Rb₂NiWO₂(PO₄)₂ in P1 by ML-r2SCAN -> estimated minimum direct band gap with spin-orbit coupling 2.79 eV
HfSnS₄ in P2/m by ML-HSE06 -> estimated minimum direct band gap with spin-orbit coupling 1.34 eV